Surrogate-model predictions (not calculations).

Within ML-r2SCAN+U+rVV10, FeB2Sb9O18 (space group Cmc21) is found to have a predicted band gap of 2.23 eV.
Within ML-evGW0, HoAlCdTe2AsS (space group C2/c) (remark: 4f levels left out) is found to have a predicted band gap of 1.52 eV.
Al_Si in Ag2ZnSiTe4 (space group I-4) (defect formation energy minimized over growth conditions) was studied in ML-r2SCAN+rVV10 with HSE06 band edges (remark: further charges may be stable), where its formation energy with Fermi level in mid gap equals -0.14 eV.
SrLa2Sn2S2 (space group R-3m) was studied in ML-DFT-PBEsol, where its shear modulus equals 29.4 GPa.
Within ML-r2SCAN with HSE06 band edges, As on Se's site in MgSe2 (space group Pa-3) (in the growth that favours it most) (remark: further charges may be stable) is found to have a formation energy with Fermi level in mid gap of 1.57 eV.
the YMg2ZnSn2(001) surface (space group Pmc21) was studied in ML-DFT-r2SCAN, where its surface energy equals 0.70 J/m2.
Mn_Ga in GaAl3As4 (space group P-43m) was studied in ML-DFT-HSE06 (remark: further charges may be stable), where its transition level above valence band (+1/0) equals 0.01 eV.
Within ML-r2SCAN+rVV10 with HSE06 band edges, a film of P63mc CdSe (11-20) on Cmce BaSiN2 (010) is found to have a valence offset (film less substrate) of -1.48 eV.